Surrogate-model predictions

ML-r2SCAN+rVV10 gives Mo2C (111) (Pbcn) with a Co (100) (Fm-3m) overlayer a work of separation of 4.19 J/m².